Surrogate-model predictions

3C-SiC, S diffusing interstitially, doubly negative | ML-r²SCAN | migration barrier: 1.87 eV
monoclinic HfO2, F_i–La_Hf center | ML-HSE06 | binding energy of the complex (La_Hf^0 + F_i^1+ ⇌ (La_Hf–F_i)^1+, isolated defects minus complex): 1.68 eV
θ-Al2O3, V_Al–Al_O center | surrogate HSE06 (remark: shallow levels aren't counted) | (0/2-) CTL above the VBM: 4.39 eV